Learned estimates of DFT results

- Sc4N (010) (space group Cmce): an ML model of the study of adsorption in HSE06 (starting from r2SCAN's structures) adsorption energy of H by HSE06 -1.2 eV
- Sm4Mg9Ga24 (space group C2/m), (010) surface: ML-DFT-PBEsol surface energy 0.8 J/m²
- ZnTc2O8 (space group P-3), Zn vacancy (V_Zn), under the most favorable growth conditions for the defect: ML-r2SCAN with HSE06 band edges (remark: further charges may be stable) formation energy with Fermi level in mid gap 3.0 eV
- Cs10CrN15O5F (space group R3m): ML-r2SCAN+rVV10 mean electron mass 19 electron masses
- amorphous (HfO2)0.809(Ta2O5)0.064(SiO2)0.074(ZrO2)0.053: ML-DFT-r2SCAN (remark: a learned potential made the glass) static dielectric constant 18
- V (space group Im-3m), dilute Sr solute: ML-DFT-r2SCAN heat of solution from its element 4.6 eV
- ZnSe(110)/CoSn2 interface: ML-r2SCAN with HSE06 band edges (remark: this method failed a lab check) electron barrier 1.0 eV
- Sc2Ta3Co3As6S24 (space group P-1): ML-r2SCAN and r2SCAN+rVV10 electronic permittivity 8
- amorphous (Ga2O3)0.29(WO3)0.406(Al2O3)0.159(ZrO2)0.145: ML-DFT-r2SCAN (remark: a learned potential made the glass) static dielectric constant 10
- C(0001) (P63/mmc) deposited on Rb2PtCl6(111) (Fm-3m): ML-r2SCAN+rVV10 with HSE06 band edges (remark: this method failed a lab check) electron barrier 0.5 eV
- LaAl0.75Sc0.25O3/AgTaO3 on LSAT(001): an ML model of a dielectric-dependent hybrid+SOC (remark: this method failed a lab check) hole barrier from the first layer into the second -0.8 eV
- Rb2PbO3 (space group Pnma): ML-DFT-r2SCAN bulk modulus 39 GPa
- Sr3Cu8La4 (space group P63mc): ML-DFT-PBEsol shear modulus 15 GPa
- 1L ZrSe2 contacted by Cu(111): ML-r2SCAN+rVV10 unrelaxed work of separation 1.0 J/m²
- Nb2SnS4F6 (space group Cc), (010) surface: ML-r2SCAN+rVV10 ionization potential 7.0 eV
- Ge2ThS4 (space group I-42d), (101) surface: ML-DFT-r2SCAN surface energy 0.3 J/m²
- Hf2Pd2GaBi (space group I-42d): ML-DFT-r2SCAN hole mass 0.8 m_e
- Ca10Mg5ZnGa2Ag6 (space group I4/mcm): ML-DFT-r2SCAN energy of formation -0.3 eV per atom
- amorphous (TeO2)0.595(SiO2)0.246(TiO2)0.133(Al2O3)0.026: ML-DFT-r2SCAN (remark: a learned potential made the glass) static dielectric constant 15
- film of CaWO4(001) (I41/a) on YIr2(110) (Fd-3m): ML-r2SCAN+rVV10 (remark: this method failed a lab check) work of separation 1.7 J/m²
- Pnma Ca2Si(011) on P21/c TaON(100): ML-r2SCAN+rVV10 (remark: this method failed a lab check) work of separation 1.7 J/m²
- Mg3Sc3Fe2Co4Pt4Rh2 (111) (space group I-4m2): ML-DFT-r2SCAN surface energy 1.9 J/m²
- HgMgSe2 (space group R-3), interstitial Se, in the growth that favours it most: ML-r2SCAN with HSE06 band edges (remark: further charges may be stable) formation energy with Fermi level in mid gap 1.2 eV
- WB3Ni4Tl8Sb16 (space group I-4): ML-r2SCAN+rVV10 bulk modulus 55 GPa